Surrogate-model predictions

- Fm-3m Rb2O(110) on P4mm BaTiO3(110): ML-predicted r2SCAN+rVV10 work of separation 0.8 J/m²
- P63/mmc Nb4AlC3(0001) on Pmmn Cu3Ge(100): ML-predicted r2SCAN+rVV10 work of separation 4 J/m²
- Fd-3m YIr2(100) on C2/c BiO2(100): ML-predicted r2SCAN+rVV10 (remark: this method failed a lab check: work of separation) work of separation 5 J/m²
- Pm-3m YbHg(110) covered by P63/mmc C(0001): ML-predicted r2SCAN+rVV10 work of separation 1 J/m²
- Pa-3 PdAs2(110) covered by Cmcm Fe3Al2Si4(010): ML-predicted r2SCAN+rVV10 work of separation 2.5 J/m²
- R-3m Bi(01-12) on Fm-3m La(100): ML-predicted r2SCAN+rVV10 work of separation 2.3 J/m²
- P63/mmc Ru(0001) covered by Cmcm YGe3(010): ML-predicted r2SCAN+rVV10 work of separation 4.1 J/m²
- P4/nmm BiOF(001) covered by Cmcm HfSi2(001): ML-predicted r2SCAN+rVV10 (remark: this method failed a lab check: work of separation) work of separation 1 J/m²
- film of Cu3Au(111) on MnP-structured IrSi(011): ML-predicted r2SCAN+rVV10 (remark: this method has passed no lab check, and failed one on pairs that react) work of separation 2.9 J/m²
- P-62m Pt2Ge(10-10) covered by I4/mcm Cr5B3(112): ML-predicted r2SCAN+rVV10 work of separation 4.4 J/m²
- R-3m PtCoO2(0001) covered by P63/mmc Pt2B(0001): ML-predicted r2SCAN+rVV10 work of separation 4.8 J/m²
- CuPd(110) on LaInO3(100) (orthorhombic perovskite structure): ML-predicted r2SCAN+rVV10 (remark: this method failed a lab check: a work of adhesion's change between two substrates) work of separation 1.5 J/m²
- I41/amd GdVO4(110) covered by P21/c TaON(11-1): ML-predicted r2SCAN+rVV10 work of separation 1.6 J/m²
- Pm-3m ZrIr3(100) on Fd-3m MgCu2(100): ML-predicted r2SCAN+rVV10 work of separation 3.9 J/m²
- P63/mmc Ru(10-10) covered by Fm-3m Cu(110): ML-predicted r2SCAN+rVV10 work of separation 3.8 J/m²
- P-4m2 Si3Ge(210) [diamond structure (310)] covered by P6/mmm TiB2(0001): ML-predicted r2SCAN+rVV10 (remark: this method failed a lab check: work of separation) work of separation 3.9 J/m²
- Fd-3m LaRh2(111) covered by C2/m Ta2Te3(20-1): ML-predicted r2SCAN+rVV10 work of separation 1.5 J/m²
- Fdd2 Ba3P4(010) covered by P-3m1 PtSe2(0001): ML-predicted r2SCAN+rVV10 (remark: this method failed a lab check: work of separation) work of separation 0.6 J/m²
- Pm-3m PdCu3(100) covered by Im-3m Cr(100): ML-predicted r2SCAN+rVV10 work of separation 3.2 J/m²
- Pm-3m TbHg(100) on P4/nmm LaCuOS(001): ML-predicted r2SCAN+rVV10 (remark: this method failed a lab check: work of separation) work of separation 2.6 J/m²
- R-3m Bi2Te2S(0001) covered by Im-3m Mo(110): ML-predicted r2SCAN+rVV10 (remark: this method failed a lab check: work of separation) work of separation 1.7 J/m²
- Cmcm ScGe(111) covered by Im-3m Na(110): ML-predicted r2SCAN+rVV10 work of separation 0.9 J/m²
- Pm-3m ThRh3(100) covered by R32 Ni3Se2(10-11): ML-predicted r2SCAN+rVV10 work of separation 3 J/m²
- P63/mmc AuSn(0001) on Pnma SrCaSn(001): ML-predicted r2SCAN+rVV10 (remark: this method failed a lab check: work of separation) work of separation 2 J/m²